Output of a DFT surrogate for materials that may not exist (not simulated directly).

ML-HSE06 hybrid DFT predicts that a-Sb₃₈Se₅₅S₇ (at.%) (remark: a learned potential made the glass) has an estimated band gap excluding tail states of 1.85 eV.
ML-r²SCAN+rVV10 predicts that ML MoSe₂ in contact with Ti(101̄1) has a rigid work of separation of 2.52 J/m².
ML-r2SCAN meta-GGA gives an isolated N impurity in aluminum (P6₃/mmc) a solution energy referenced to the solute's elemental chemical potential of -0.04 eV.
ML-r2SCAN meta-GGA predicts that IrRu on amorphous Al2O3 (remark: a learned potential made the glass; this method failed a lab check) has an effective work function of 4.66 eV.